Learned estimates of DFT results for possibly hypothetical materials (not calculations)

compound  space group  theory  result
YBi12Sc11O48  C2  ML-HSE  estimated electronic band gap 2.61 eV
Co8RhSe8  Fmm2  ML-r²SCAN+rVV10  free-carrier plasma frequency 1.28 eV